{"compound": "K2Mg(OH)6·2H2O", "space_group": "P21/c", "method": "ML-r²SCAN+rVV10", "predicted band gap Eg [eV]": 4.92}
{"compound": "Ag1 In1 O4 Zn2", "space_group": "I-42m", "system": "(101) facet", "method": "ML-RPBE", "DFT (RPBE) adsorption energy for H* [eV]": -0.51}
{"compound": "a-ZrO2–TiO2 (93 mol% ZrO2, 7 mol% TiO2)", "method": "ML-r²SCAN with HSE06's shift", "remark": "a learned potential made the glass; this method failed a lab check", "predicted Tauc band gap [eV]": 4.66}
{"compound": "Y4Mg2SiGe3", "space_group": "Fmmm", "system": "(103) surface", "method": "ML-DFT (r2SCAN)", "γ_surf [J/m^2]": 1.07}
{"compound": "CrBPO", "space_group": "Pmc21", "method": "ML-hybrid DFT (HSE06)", "predicted band gap Eg [eV]": 0.04}
{"compound": "In1 O6 Y3", "space_group": "R-3", "system": "N incorporated on the O sublattice, in the growth that favours it most", "method": "ML-r²SCAN with HSE06 band edges", "remark": "further charges may be stable", "defect formation enthalpy with the Fermi energy at midgap [eV]": 3.10}
{"compound": "C12H17PS", "space_group": "P1", "system": "S-site vacancy", "method": "ML-r²SCAN with HSE06 band edges", "remark": "further charges may be stable", "(+/0) charge transition level above the VBM [eV]": 0.65}
{"compound": "La3 Li6 O6 Pu3 S4 Se2", "space_group": "P4mm", "method": "ML-DFT (r2SCAN)", "static εr": 19.1}
{"compound": "C34H22F4", "space_group": "P-1", "system": "F–H exchange defect, charge: 0", "method": "ML-DFT (r2SCAN)", "formation energy of a pair of neighbouring anti-site defects [eV]": 1.04}
{"compound": "P4132 Nb3Al2C(100) on P4mm BaTiO3(100)", "method": "ML-r²SCAN+rVV10 with HSE06 band edges", "remark": "this method failed a lab check", "n-type Schottky barrier height [eV]": 0.18}
{"compound": "Sr4Sb2O", "space_group": "I4/mmm", "system": "(001) surface", "method": "ML-DFT (r2SCAN)", "ionization energy [eV]": 3.49}
{"compound": "a-B2O3–TiO2 (69.5 mol% B2O3, 30.5 mol% TiO2)", "method": "ML-r²SCAN with HSE06's shift", "remark": "a learned potential made the glass; this method failed a lab check", "predicted Tauc band gap [eV]": 4.86}
{"compound": "Ag1 Sc1 Te2", "space_group": "P-3m1", "system": "(0001) facet", "method": "ML-r²SCAN+rVV10", "ionization energy [eV]": 4.37}
{"compound": "AlAs/ZnTe heterostructure on a (110) AlAs0.5P0.5 substrate", "method": "ML-HSE06+SOC", "remark": "this method failed a lab check", "band offset CBM(ZnTe) − CBM(AlAs) [eV]": 0.30}
{"compound": "Pb3Zn on amorphous Al2O3", "method": "ML-DFT (r2SCAN)", "remark": "a learned potential made the glass", "ideal work of separation with unrelaxed surfaces [J/m^2]": 0.27}
{"compound": "bilayer WAg2Cl6", "method": "ML-r²SCAN+rVV10", "remark": "this method failed a lab check", "W_sep [J/m^2]": 0.241}
{"compound": "a-PbO–Ta2O5 (67.5 mol% PbO, 32.5 mol% Ta2O5)", "method": "ML-DFT (r2SCAN)", "remark": "a learned potential made the glass", "εs": 21.7}
{"compound": "Cl2 Mo5 O14", "space_group": "Cm", "method": "ML-HSE06, on the structure from r²SCAN+rVV10", "HSE06 electronic dielectric constant": 4.52}
{"compound": "AgIn3P2Se2", "space_group": "P-4m2", "system": "Ag on In's site, in the growth that favours it most", "method": "ML-r²SCAN+rVV10 with HSE06 band edges", "remark": "further charges may be stable", "defect formation enthalpy with the Fermi energy at midgap [eV]": 1.71}
{"compound": "IrSi on BAs(001)", "method": "ML-DFT (r2SCAN)", "areal energy density of the interface [J/m^2]": 1.25}
{"compound": "erbium ruthenate (Er2Ru2O7)", "space_group": "Fd-3m", "method": "ML-PBEsol+U", "static εr": 19.8}
{"compound": "YCr electrode on a-HfO2", "method": "ML-DFT (r2SCAN)", "remark": "a learned potential made the glass", "ideal work of separation with unrelaxed surfaces [J/m^2]": 3.59}
{"compound": "KTaxNb1−xO3 (x = 0.5)/LaAlxSc1−xO3 (x = 0.5) heterostructure on a (001) K0.5Na0.5Ta0.5Nb0.5O3 substrate", "method": "an ML model of a dielectric-dependent hybrid+SOC", "remark": "this method failed a lab check", "band offset VBM(KTa0.5Nb0.5O3) − VBM(LaAl0.5Sc0.5O3) [eV]": 0.00}
{"compound": "a-In7Si24As26Te43 (at.%)", "method": "ML-r²SCAN+rVV10", "remark": "a learned potential made the glass", "Young's modulus E [GPa]": 23.5}
{"compound": "As1 Ba7 Bi14 Zr42", "space_group": "Amm2", "method": "ML-DFT (r2SCAN)", "rigidity modulus [GPa]": 35.2}
{"compound": "Hf6TeO14", "space_group": "P-1", "system": "Cl on O's site", "method": "ML-r²SCAN with HSE06 band edges", "remark": "further charges may be stable", "(+/0) charge transition level above the VBM [eV]": 2.99}
{"compound": "Al2 Cu1 Ga1 O5", "space_group": "Pmmm", "method": "ML-r²SCAN+U", "rigidity modulus [GPa]": 90}
{"compound": "ZrNi2Ga/c-BN(110)", "method": "ML-DFT (r2SCAN)", "areal energy density of the interface [J/m^2]": 3.25}
{"compound": "Cl4 Rb1 Tm1", "space_group": "I41/a", "method": "ML-r²SCAN+rVV10", "ΔHf [eV per atom]": -2.60}
{"compound": "YTaO4", "space_group": "I41/a", "system": "(100) surface", "method": "ML-DFT (r2SCAN)", "γ_surf [J/m^2]": 1.14}
{"compound": "Ga2 Li1 O8 Pt3", "space_group": "R-3m", "method": "ML-hybrid DFT (HSE06)", "predicted band gap Eg [eV]": 0.00}
{"compound": "Ge2 Se2 Te1", "space_group": "Cc", "system": "at 300 K", "method": "ML-r²SCAN+rVV10", "kL (no isotope scattering) [W m-1 K-1]": 0.45}